{"formula": "Y3B2", "sg": "R-3m", "case": "(0001) facet", "xc": "ML-RPBE", "ΔE_N (RPBE) [eV]": -2.25}
{"formula": "Rh4SbTe3", "sg": "P1", "case": "Rh–Sb antisite pair, charge: 0", "xc": "ML-r2SCAN", "antisite pair formation energy (nearby sites) [eV]": 3.07}
{"formula": "Ca3GeO", "sg": "Pnma", "case": "calculated at 300 K", "xc": "ML-r2SCAN", "phonon thermal conductivity of the isotopically pure crystal [W/m-K]": 2.95}
{"formula": "ThPd5Al2", "sg": "I4/mmm", "case": "(114) facet", "xc": "ML-r2SCAN", "E_surf [J/m2]": 1.44}
{"formula": "silver (Ag)", "case": "isolated Si solute atom", "xc": "ML-r2SCAN", "solution energy referenced to the solute's elemental chemical potential [eV]": 0.88}
{"formula": "AlGeP", "sg": "P3m1", "case": "selenium-on-phosphorus substitution (SeP), defect formation energy minimized over growth conditions", "xc": "ML-r2SCAN with HSE06 band edges", "remark": "further charges may be stable", "defect formation energy at mid-gap [eV]": 0.51}
{"formula": "Co2Te3S", "sg": "C2/m", "xc": "ML-HSE06", "predicted band-gap energy [eV]": 0.00}
{"formula": "amorphous Si63Sc37 oxide", "xc": "ML-r2SCAN", "remark": "a learned potential made the glass", "energy of formation per atom [eV per atom]": -3.16}
{"formula": "interface of SrSnO3 with SrHfO3 grown on LaInO3(001)", "xc": "an ML model of a dielectric-dependent hybrid + SOC", "remark": "this method failed a lab check", "valence-band offset (SrSnO3 minus SrHfO3) [eV]": -0.09}
{"formula": "TlSc3Sb4", "sg": "P-43m", "xc": "ML-HSE06+D3", "predicted band-gap energy [eV]": 0.79}
{"formula": "Fe4Rh3Pd", "sg": "P4/nmm", "case": "(111) facet", "xc": "ML-r2SCAN", "electron work function [eV]": 4.39}
{"formula": "monolayer TiS3 on ZrC(100)", "xc": "ML-r2SCAN+rVV10 with HSE06 band edges", "remark": "this method failed a lab check", "electron Schottky barrier [eV]": 0.17}
{"formula": "AlN", "sg": "P63mc", "case": "Cr on Al's site", "xc": "ML-DD-RSH-CAM", "remark": "further charges may be stable", "(-1/0) CTL above the VBM [eV]": 4.04}
{"formula": "non-crystalline Si0.57Al0.31B0.12O1.046N0.492", "xc": "ML-r2SCAN+rVV10", "remark": "a learned potential made the glass", "mass density [g/cm^3]": 2.67}
{"formula": "K3LiSnGeO6", "sg": "Fmm2", "xc": "ML-r2SCAN", "electron effective mass [m_0]": 0.48}
{"formula": "Pr3Rh2Ga9", "sg": "Immm", "case": "neutral gallium vacancy (VGa), Ga-rich", "xc": "ML-r2SCAN", "formation enthalpy [eV]": 1.38}
{"formula": "In3P4PbS4", "sg": "C2", "case": "(10-1) facet, from the bulk band edges", "xc": "ML-HSE06", "VBM depth below vacuum [eV]": 5.72}
{"formula": "tungsten (W)", "case": "isolated Ge solute atom", "xc": "ML-r2SCAN", "solution energy referenced to the solute's elemental chemical potential [eV]": 1.20}
{"formula": "Zn(0001)/NaF(001) stack", "xc": "ML-r2SCAN+rVV10", "remark": "this method failed a lab check", "interfacial work of separation [J/m2]": 0.31}
{"formula": "Sr3In13As10", "sg": "R3m", "xc": "ML-r2SCAN+rVV10", "bulk modulus B_0 [GPa]": 49.8}
{"formula": "Mn2NiLa", "sg": "Fm-3m", "case": "(110) facet", "xc": "an ML model of the study of adsorption in HSE06 (starting from r2SCAN+rVV10's structures)", "CO adsorption energy (HSE06) [eV]": -2.02}
{"formula": "AgBi3O4Cl2", "sg": "Amm2", "xc": "ML-HSE06", "predicted band-gap energy [eV]": 2.80}
{"formula": "Tb3CuSiSe7", "sg": "P6_3", "case": "selenium vacancy (VSe), defect formation energy minimized over growth conditions", "xc": "ML-r2SCAN with HSE06 band edges", "remark": "further charges may be stable", "defect formation energy at mid-gap [eV]": 1.72}
{"formula": "InGa12Al6", "sg": "R-3m", "xc": "ML-r2SCAN", "bulk modulus B_0 [GPa]": 65}
{"formula": "Sr6LuGa2Fe3O15", "sg": "R3", "xc": "ML-r2SCAN", "modulus of elasticity in shear [GPa]": 56}
{"formula": "HgGa4P4Se", "sg": "R3m", "case": "copper-on-mercury substitution (CuHg)", "xc": "ML-DD-RSH-CAM", "remark": "further charges may be stable", "(-1/0) CTL above the VBM [eV]": 0.37}
{"formula": "Be3W–a-ZrO2 interface", "xc": "ML-r2SCAN", "remark": "a learned potential made the glass; this method failed a lab check", "gate electrode EWF [eV]": 3.82}
{"formula": "CaZn2Ge", "sg": "P6_3/mmc", "xc": "ML-r2SCAN", "ω_p [eV]": 3.17}
{"formula": "Ru6IrGa", "sg": "Pm-3", "case": "(210) facet", "xc": "ML-PBEsol", "E_surf [J/m2]": 2.71}
{"formula": "1L α-In2Se3 (octahedral In down) contacted by TiC(100)", "xc": "ML-r2SCAN+rVV10", "unrelaxed work of adhesion [J/m2]": 0.57}
{"formula": "1L PtTe2 contacted by TaC(100)", "xc": "ML-r2SCAN+rVV10 with HSE06 band edges", "remark": "this method failed a lab check", "electron Schottky barrier [eV]": 0.53}
{"formula": "Na2Y2Hg3", "sg": "P4/mmm", "case": "(110) facet", "xc": "ML-r2SCAN", "electron work function [eV]": 2.98}